Note: every value here is a machine-learned estimate of the named method's result; none was calculated or measured. Some random noise has been added.

Applied to tungsten(110) bonded to palladium silicide (10-11) with Cl at a dose of 5.9e14 cm^-2 in between (remark: not checked against measurements), ML-estimated DFT-r2SCAN gives the relaxed interfacial work of separation as about 0.15 J/m².
The value we adopt for the ML-estimated DFT-r2SCAN relaxed interfacial work of separation of a film of sodium(110) on barium oxide (001) with 6.6e14 H atoms per square centimetre at the interface (remark: not checked against measurements) is about 0.9 J/m².
For the work of separation after relaxation for the cerium(111)/Sr-terminated strontium hafnate (101) junction incorporating 11.3 atoms/nm² of Zr (remark: this method failed a lab check: a work of adhesion's change between two substrates), the ML-estimated r2SCAN+rVV10 value is 2.1 J/m².
Turning to the chromium(110)/niobium monoxide (110) interface after the addition of N at 2.7 atoms per nm² (remark: not checked against measurements), the ML-estimated DFT-r2SCAN relaxed interfacial work of separation amounts to 3.11 J/m².
According to ML-estimated r2SCAN+rVV10, the work of adhesion (energy per area to part the interface into relaxed surfaces, leaving the impurity where the energy is lower) for a film of tantalum(110) on Ti-terminated pentatitanium trisilicide (0001) with 1.3e15 B atoms per square centimetre at the interface (remark: this method has passed no lab check, and failed one on pairs that react) equals 5.5 J/m².
For niobium(110)/YLF(101) with 0.92 ML of Al between film and substrate (remark: not checked against measurements), ML-estimated DFT-r2SCAN gives the relaxed work of separation (cost per unit area of detaching the film, with the impurity on the more favourable face) as about 0.6 J/m².
Using ML-estimated DFT-r2SCAN, we find that the relaxed separation work for the bismuth(0001)/Mo-terminated molybdenum diboride (0001) interface with F impurities at 5.6e14 cm⁻² (remark: not checked against measurements) is about 0.7 J/m².
ML-estimated r2SCAN+rVV10 predicts the film-substrate work of separation (including relaxation, with the impurity remaining on the surface where it is more stable) for the ruthenium(0001)/magnesium gallate (001) interface with B at an areal density of 3.6 nm^-2 (remark: this method failed a lab check: a work of adhesion's change between two substrates) to be about 1.7 J/m².
The table lists the ML-estimated r2SCAN+rVV10 relaxed interfacial work of separation for an interface holding 13.2 atoms/nm² of H between Pt3Sn(111) and yttrium disilicate (110) (remark: this method failed a lab check: a work of adhesion's change between two substrates) as 1.0 J/m².
Density functional theory with ML-estimated r2SCAN+rVV10 puts the relaxed separation energy per unit area for an interface holding Cl at 1/2 monolayer coverage between ruthenium(0001) and osmium dioxide (110) (remark: this method has passed no lab check, and failed one on pairs that react) at 0.9 J/m².
The film-substrate work of separation (including relaxation, with the impurity remaining on the surface where it is more stable) for an overlayer of platinum(001) on hafnium silicate (100) with S at 0.93 monolayer coverage at the buried interface (remark: not checked against measurements), according to ML-estimated DFT-r2SCAN, is 0.1 J/m².
For a system consisting of antimony(0001) on ruthenium diboride (110) with C impurities at 1.1e15 cm⁻² between them (remark: not checked against measurements), the ML-estimated DFT-r2SCAN interfacial work of separation is about 0.1 J/m².
Question: For the tin(100)-on-palladium silicide (11-21) interface carrying an amount of B equivalent to 2/3 ML (remark: this method has passed no lab check, and failed one on pairs that react), what is the relaxed work of separation (cost per unit area of detaching the film, with the impurity on the more favourable face) in ML-estimated r2SCAN+rVV10? Answer: about 1.33 J/m².
Here the work of adhesion (energy per area to part the interface into relaxed surfaces, leaving the impurity where the energy is lower) for the interface between platinum(111) and polar orthorhombic hafnia-structured zirconia(210) containing 0.25 ML of Cl (remark: this method failed a lab check: a work of adhesion's change between two substrates) is given by ML-estimated r2SCAN+rVV10 as 0.6 J/m².
Next is the thallium(0001)/TaN-terminated ε-TaN-structured tantalum nitride (11-21) stack with 2.9 atoms of S per square nanometre between the layers (remark: not checked against measurements), where ML-estimated DFT-r2SCAN puts the relaxed work of separation at 0.4 J/m².
Question: For tantalum(110) on polar orthorhombic hafnia-structured hafnium oxide (110) with 2.7e14 Si atoms per square centimetre trapped beneath the film (remark: not checked against measurements), what is the impurity-modified work of separation in ML-estimated DFT-r2SCAN? Answer: 1.37 J/m².
